Machine-learning estimates, not calculations

According to ML-predicted r2SCAN+rVV10, orthorhombic PtSi(100) covered by hexagonal MoN(10-10) has a work of interfacial separation of 2.83 J/m2.